Mg2GaPN4 in Pc was studied in ML-HSE06, on the structure from r2SCAN, where its ion-clamped dielectric constant from the HSE06 hybrid functional equals 4.15. Ca2HoTaO6 in P2_1/c was studied in ML-HSE, where its high-frequency dielectric constant equals 3.86. Within ML-HSE, GeV2O7 in P2_1/c is found to have a high-frequency dielectric constant of 3.75. Within ML-r²SCAN, Cs2ZnSnTe4 in I-42m is found to have a r2SCAN electronic dielectric constant of 6.24. Sr2Tl3C3I10 in I4/mcm was studied in ML-HSE, where its high-frequency dielectric constant equals 4.75. Ga2Pb3S3O3 in R3 was studied in ML-r²SCAN, where its r2SCAN electronic dielectric constant equals 6.11. Within ML-HSE, Ca2ZnO3 in C2/c is found to have a high-frequency dielectric constant of 3.52. zinc selenate (ZnSeO4) in Pmn2_1 was studied in ML-r²SCAN, where its high-frequency dielectric constant equals 3.36. MgFe3B2Te3O18 in C2/c was studied in ML-r2SCAN+U and HSE06, where its high-frequency dielectric constant equals 4.12. Within ML-HSE, LaCrPO4 in Pnma is found to have a high-frequency dielectric constant of 3.57. Within ML-r²SCAN, Ni7Mn23O40 in C2 is found to have a high-frequency dielectric constant of 6.45. zinc metaborate (ZnB2O4) in Fd-3m was studied in ML-r²SCAN, where its high-frequency dielectric constant equals 3.28. Within ML-HSE, Mn5Fe7O16F8 in P-1 is found to have a high-frequency dielectric constant of 5.38. Within ML-HSE, CuCrW2O8 in C2/c is found to have a high-frequency dielectric constant of 6.61. Within ML-r²SCAN, AgZnScTe3 in R3m is found to have a high-frequency dielectric constant of 9.6. Within ML-HSE, Ag6SCl4 in P4/mnc is found to have a high-frequency dielectric constant of 4.79. Within ML-r2SCAN and HSE06, BaCa2As2 in I4/mmm is found to have a high-frequency dielectric constant of 7.04. Cu2LuSbO6 in P2_1/c was studied in ML-r2SCAN+U and HSE06, where its high-frequency dielectric constant equals 4.25. Within ML-HSE, Sr3Ge3P2S14 in Pm is found to have a high-frequency dielectric constant of 4.65. Li7CuGa8Se8S8 in P1 was studied in ML-r²SCAN, where its r2SCAN electronic dielectric constant equals 5.38. Mg2ZnAs2 in P21/m was studied in ML-r2SCAN and r2SCAN+rVV10, where its high-frequency dielectric constant equals 10.8. Within ML-HSE, Ba4AgTa3O12 in Im-3m is found to have a high-frequency dielectric constant of 4.33. Ag2BeScF7 in Imm2 was studied in ML-r²SCAN, where its high-frequency dielectric constant equals 2.50. TlPS3 in P-31m was studied in ML-HSE, where its high-frequency dielectric constant equals 5.64.